# Learned estimates of DFT results for real and hypothetical materials (not first-principles results)

## Ti5TaC3 (C2/m, No. 12), titanium–tantalum anti-site defect pair, charge: 0
ML-DFT (r2SCAN) results
ΔE for site exchange of a nearby atom pair: 0.1 eV

## lanthanum(III) tungstate (C222, No. 21), tungsten–lanthanum anti-site defect pair, charge: 0
ML-DFT (r2SCAN) results
ΔE for site exchange of a nearby atom pair: 6.1 eV

## Ti8Mo2Ir (C2/m, No. 12), molybdenum–titanium anti-site defect pair, charge: 0
ML-DFT (r2SCAN) results
ΔE for site exchange of a nearby atom pair: -0.1 eV

## NbGa2B (P2_1/c, No. 14), boron–gallium anti-site defect pair, charge: 0
ML-DFT (r2SCAN) results
ΔE for site exchange of a nearby atom pair: 3.0 eV

## Zr3TiO8 (P-1), Zr and Ti on each other's sites, charge: 0
ML-DFT (r2SCAN) results
ΔE for site exchange of a nearby atom pair: -0.1 eV

## Sc3ZnPb5 (P6_3/mcm, No. 193), lead–zinc anti-site defect pair, charge: 0
ML-r²SCAN+rVV10 results
ΔE for site exchange of a nearby atom pair: 0.7 eV

## BaSr3Si4O12 (P4/mmm, No. 123), barium–strontium anti-site defect pair, charge: 0
ML-DFT (r2SCAN) results
ΔE for site exchange of a nearby atom pair: 0.1 eV

## CsLaO2 (R-3m, No. 166), cesium–lanthanum anti-site defect pair, charge: 0
ML-DFT (r2SCAN) results
ΔE for site exchange of a nearby atom pair: 2.3 eV

## BaGa3 (C2/m), Ba and Ga on each other's sites, charge: 0
ML-r²SCAN+rVV10 results
ΔE for site exchange of a nearby atom pair: 3.4 eV

## Ca3Sc6As6Pd2Ru3 (I4/mmm, No. 139), scandium–calcium anti-site defect pair, charge: 0
ML-DFT (r2SCAN) results
ΔE for site exchange of a nearby atom pair: 0.9 eV

## Cu2TiZn (Fm-3m, No. 225), zinc–copper anti-site defect pair, charge: 0
ML-DFT (r2SCAN) results
ΔE for site exchange of a nearby atom pair: 0.4 eV

## Ni2CuZn2Ga (P4/mmm, No. 123), gallium–nickel anti-site defect pair, charge: 0
ML-DFT (r2SCAN) results
ΔE for site exchange of a nearby atom pair: 1.0 eV

## Ti2InTe (P6_3/mmc, No. 194), indium–titanium anti-site defect pair, charge: 0
ML-DFT (r2SCAN) results
ΔE for site exchange of a nearby atom pair: 2.1 eV

## CaEu2O4 (Pnma), Ca and Eu on each other's sites, charge: 0
ML-DFT (r2SCAN) results
ΔE for site exchange of a nearby atom pair: 0.7 eV

## Pb3Bi4Te6 (R-3m, No. 166), lead–tellurium anti-site defect pair, charge: 0
ML-DFT (r2SCAN) results
ΔE for site exchange of a nearby atom pair: 1.0 eV

## barium monoaluminate (C2/m, No. 12), barium–aluminum anti-site defect pair, charge: 0
ML-r²SCAN+rVV10 results
ΔE for site exchange of a nearby atom pair: 5.2 eV

## GeAsS3 (P-31m), As and S on each other's sites, charge: 0
ML-r²SCAN+rVV10 results
ΔE for site exchange of a nearby atom pair: 1.5 eV

## Ni3Al2 (I4/mmm, No. 139), nickel–aluminum anti-site defect pair, charge: 0
ML-DFT (r2SCAN) results
ΔE for site exchange of a nearby atom pair: 1.3 eV

## ordered CaZn0.25Mg0.75 (I4/mmm, No. 139), magnesium–zinc anti-site defect pair, charge: 0
ML-DFT (r2SCAN) results
ΔE for site exchange of a nearby atom pair: -0.1 eV

## Sr2NbTiO6 (Fm-3m, No. 225), niobium–titanium anti-site defect pair, charge: 0
ML-r²SCAN+U results
ΔE for site exchange of a nearby atom pair: 0.0 eV

## YAlS3 (Ama2, No. 40), aluminum–yttrium anti-site defect pair, charge: 0
ML-r²SCAN+rVV10 results
ΔE for site exchange of a nearby atom pair: 1.4 eV

## Na5U2S4ICl8 (Immm, No. 71), sodium–uranium anti-site defect pair, charge: 0
ML-r²SCAN+rVV10 results
ΔE for site exchange of a nearby atom pair: 2.1 eV

## Yb3Pd (Pnma, No. 62), palladium–ytterbium anti-site defect pair, charge: 0
ML-DFT (r2SCAN) results
ΔE for site exchange of a nearby atom pair: 2.4 eV

## nickel(II) tungstate (C2/m, No. 12), tungsten–nickel anti-site defect pair, charge: 0
ML-r²SCAN+U results
ΔE for site exchange of a nearby atom pair: 4.6 eV